Estimated by a model fitted to DFT

* Ti(0001) on a Ru-ended caesium chloride-type RuSi(111) substrate: estimated r2SCAN+rVV10 (remark: this method has passed no lab check, and failed one on pairs that react) ideal work of separation 5.08 J/m2
* P63/mmc WS2(0001) on P21/c Sr2B2O5(001): estimated r2SCAN+rVV10 ideal work of separation 0.39 J/m2
* Nb3Te4(10-10) [P63/m]/SrTa2O6(100) [Pnma]: estimated r2SCAN+rVV10 (remark: this method failed a lab check: work of separation) ideal work of separation 1.21 J/m2
* Ni3P(110) [I-4]/BaF2(110) [Fm-3m]: estimated r2SCAN+rVV10 (remark: this method failed a lab check: work of separation) ideal work of separation 0.55 J/m2
* Ti2C(111) [Fd-3m]/Ca4P2O(001) [I4/mmm]: estimated r2SCAN+rVV10 (remark: this method failed a lab check: work of separation) ideal work of separation 1.47 J/m2
* PtTe(0001) [R-3m]/TaTe4(100) [P4/mcc]: estimated r2SCAN+rVV10 ideal work of separation 0.38 J/m2
* RuO2(100) [P42/mnm]/MoSi2(110) [I4/mmm]: estimated r2SCAN+rVV10 ideal work of separation 2.83 J/m2
* LaSe(100) [Fm-3m]/Pt2Si(100) [I4/mmm]: estimated r2SCAN+rVV10 ideal work of separation 2.32 J/m2
* Hf(0001) [P63/mmc]/Xe(111) [Fm-3m]: estimated r2SCAN+rVV10 (remark: this method failed a lab check: work of separation) ideal work of separation 0.21 J/m2
* RhTe(10-10) [P63/mmc]/AlNbO4(001) [C2/m]: estimated r2SCAN+rVV10 (remark: this method failed a lab check: work of separation) ideal work of separation 0.27 J/m2
* TaSb2(10-1) [C2/m]/Cs2SnCl6(111) [Fm-3m]: estimated r2SCAN+rVV10 (remark: this method failed a lab check: work of separation) ideal work of separation 0.2 J/m2
* P-6m2 NbN(10-12) on Fm-3m NaBr(100): estimated r2SCAN+rVV10 (remark: this method failed a lab check: work of separation) ideal work of separation 0.98 J/m2
* Pm-3m LaPd3(111) on Im-3m Mo(110): estimated r2SCAN+rVV10 ideal work of separation 3.38 J/m2
* RuAl(100) [Pm-3m]/Ru4Si3(001) [Pnma]: estimated r2SCAN+rVV10 ideal work of separation 4.88 J/m2
* In(101) [I4/mmm]/K(111) [Im-3m]: estimated r2SCAN+rVV10 ideal work of separation 0.71 J/m2
* P6/mmm TaB2(0001) on Fm-3m Ac(100): estimated r2SCAN+rVV10 ideal work of separation 3.14 J/m2
* Cmcm Pd3Te2(021) on Fm-3m Pd(111): estimated r2SCAN+rVV10 ideal work of separation 2.44 J/m2
* P63/mmc RhTe(10-10) on Fddd Sc2Te3(001): estimated r2SCAN+rVV10 (remark: this method failed a lab check: work of separation) ideal work of separation 1.06 J/m2
* Cu(001) on a β-NaFeO2-type MgSiN2(100) substrate: estimated r2SCAN+rVV10 (remark: this method failed its lab check) ideal work of separation 1.92 J/m2
* Cu(111) [Fm-3m]/Cs(100) [Im-3m]: estimated r2SCAN+rVV10 ideal work of separation 0.78 J/m2
* La(0001) [P63/mmc]/Nb3Se4(10-10) [P63/m]: estimated r2SCAN+rVV10 ideal work of separation 1.78 J/m2
* Mo2GaC(10-10) [P63/mmc]/Zn(0001) [P63/mmc]: estimated r2SCAN+rVV10 ideal work of separation 1.86 J/m2
* UO3(110) [Pm-3m]/MgAl2C2(0001) [P-3m1]: estimated r2SCAN+rVV10 ideal work of separation 1.32 J/m2
* Ta2N(11-2-1) [P-31m]/CuSe2(010) [Pnnm]: estimated r2SCAN+rVV10 ideal work of separation 2.78 J/m2